triclinic CsSbSe$_{2}$ (P$\bar{1}$), point defect Sb$_{Se}$, in the growth that favours it most by ML-r²SCAN+rVV10 with HSE06 band edges (remark: further charges may be stable) -> defect formation energy of the 0 charge state for E$_{F}$ at the valence band edge 1.26 eV
tetragonal CuAlSnS$_{4}$ (I$\bar{4}$), point defect V$_{S}$, in the growth that favours it most by ML-r²SCAN+rVV10 with HSE06 band edges (remark: further charges may be stable) -> defect formation energy of the 0 charge state for E$_{F}$ at the valence band edge 1.34 eV
orthorhombic C$_{8}$H$_{6}$O$_{5}$Zn (Pca2$_{1}$), point defect Al$_{C}$, in the growth that favours it most by ML-r²SCAN with HSE06 band edges (remark: further charges may be stable) -> defect formation energy of the 0 charge state for E$_{F}$ at the valence band edge 4.71 eV
monoclinic SrCa$_{2}$GeS$_{4}$ (Cm), point defect N$_{S}$, in the growth that favours it most by ML-r²SCAN+rVV10 with HSE06 band edges (remark: further charges may be stable) -> defect formation energy of the 0 charge state for E$_{F}$ at the valence band edge 2.64 eV
tetragonal CdSiAs$_{2}$ (I$\bar{4}$2d), point defect In$_{Cd}$, in the growth that favours it most by ML-r²SCAN with HSE06 band edges (remark: further charges may be stable) -> defect formation energy of the 0 charge state for E$_{F}$ at the valence band edge 1.06 eV
tetragonal ordered BeTe$_{0.6}$Se$_{0.4}$ (I$\bar{4}$m2), point defect Se$_{Te}$, in the growth that favours it most by ML-r²SCAN with HSE06 band edges (remark: further charges may be stable) -> defect formation energy of the 0 charge state for E$_{F}$ at the valence band edge 0.03 eV
monoclinic Bi$_{2}$Te$_{3}$ (C2/m), point defect As$_{Te}$, in the growth that favours it most by ML-r²SCAN+rVV10 with HSE06 band edges (remark: further charges may be stable) -> defect formation energy of the 0 charge state for E$_{F}$ at the valence band edge 0.94 eV
tetragonal CdGa$_{2}$S$_{4}$ (I$\bar{4}$), point defect P$_{S}$, in the growth that favours it most by ML-r²SCAN+rVV10 with HSE06 band edges (remark: further charges may be stable) -> defect formation energy of the 0 charge state for E$_{F}$ at the valence band edge 1.47 eV
MgSr2ZnTe4 (I-4), Zn on Mg's site, in the growth that favours it most by ML-r²SCAN+rVV10 with HSE06 band edges (remark: further charges may be stable) -> defect formation energy of the 0 charge state for E$_{F}$ at the valence band edge 0.04 eV
rhombohedral KNdS$_{2}$ (R$\bar{3}$m), point defect Ba$_{K}$, in the growth that favours it most by ML-r²SCAN+rVV10 with HSE06 band edges (remark: further charges may be stable) -> defect formation energy of the 0 charge state for E$_{F}$ at the valence band edge 0.42 eV
orthorhombic ordered Cd$_{0.5}$Zn$_{0.5}$Se$_{0.5}$S$_{0.5}$ (Pca2$_{1}$), point defect S$_{i}$, in the growth that favours it most by ML-r²SCAN+rVV10 with HSE06 band edges (remark: further charges may be stable) -> defect formation energy of the 0 charge state for E$_{F}$ at the valence band edge 1.65 eV
monoclinic AgMgFeSe$_{3}$ (Cm), point defect Mg$_{Ag}$, in the growth that favours it most by ML-r²SCAN+rVV10 with HSE06 band edges (remark: further charges may be stable) -> defect formation energy of the 0 charge state for E$_{F}$ at the valence band edge 0.84 eV
tetragonal ScSbO$_{4}$ (I4$_{1}$/a), point defect O$_{i}$, in the growth that favours it most by ML-r²SCAN with HSE06 band edges (remark: further charges may be stable) -> defect formation energy of the 0 charge state for E$_{F}$ at the valence band edge 3.26 eV
SiSe2 (I-42d), As on Se's site, in the growth that favours it most by ML-r²SCAN with HSE06 band edges (remark: further charges may be stable) -> defect formation energy of the 0 charge state for E$_{F}$ at the valence band edge 0.96 eV
tetragonal Ga$_{2}$CS (P$\bar{4}$m2), point defect C$_{Ga}$, in the growth that favours it most by ML-r²SCAN with HSE06 band edges (remark: further charges may be stable) -> defect formation energy of the 0 charge state for E$_{F}$ at the valence band edge 3.86 eV
orthorhombic B$_{2}$Mo$_{3}$O$_{12}$ (Pbcn), point defect N$_{O}$, in the growth that favours it most by ML-r²SCAN with HSE06 band edges (remark: further charges may be stable) -> defect formation energy of the 0 charge state for E$_{F}$ at the valence band edge 4.18 eV
NaAsP2O7 (P1, no. 1), Mg_Na, in the growth that favours it most by ML-r²SCAN with HSE06 band edges (remark: further charges may be stable) -> defect formation energy of the 0 charge state for E$_{F}$ at the valence band edge 2.35 eV
GeAs4Se8 (F-43m), interstitial Se, in the growth that favours it most by ML-r²SCAN+rVV10 with HSE06 band edges (remark: further charges may be stable) -> defect formation energy of the 0 charge state for E$_{F}$ at the valence band edge 1.56 eV
monoclinic Bi$_{14}$Mo$_{5}$O$_{36}$ (C2), point defect Sn$_{Bi}$, in the growth that favours it most by ML-r²SCAN with HSE06 band edges (remark: further charges may be stable) -> defect formation energy of the 0 charge state for E$_{F}$ at the valence band edge 1.76 eV
cubic ordered AlSb$_{0.25}$As$_{0.75}$ (P$\bar{4}$3m), point defect P$_{As}$, in the growth that favours it most by ML-r²SCAN+rVV10 with HSE06 band edges (remark: further charges may be stable) -> defect formation energy of the 0 charge state for E$_{F}$ at the valence band edge 0.20 eV
monoclinic Cd$_{3}$(AsO$_{4}$)$_{2}$ (P2$_{1}$/c), point defect F$_{O}$, in the growth that favours it most by ML-r²SCAN with HSE06 band edges (remark: further charges may be stable) -> defect formation energy of the 0 charge state for E$_{F}$ at the valence band edge 1.35 eV
tetragonal Bi$_{2}$O$_{3}$ (P$\bar{4}$2$_{1}$c), point defect Te$_{Bi}$, in the growth that favours it most by ML-r²SCAN with HSE06 band edges (remark: further charges may be stable) -> defect formation energy of the 0 charge state for E$_{F}$ at the valence band edge 1.38 eV
Cu2MgSiSe4 (Pmn21), Sn on Si's site, in the growth that favours it most by ML-r²SCAN with HSE06 band edges (remark: further charges may be stable) -> defect formation energy of the 0 charge state for E$_{F}$ at the valence band edge 0.66 eV
orthorhombic Cd$_{2}$SiAs$_{4}$ (Pnma), point defect Mo$_{As}$, in the growth that favours it most by ML-r²SCAN with HSE06 band edges (remark: further charges may be stable) -> defect formation energy of the 0 charge state for E$_{F}$ at the valence band edge 3.18 eV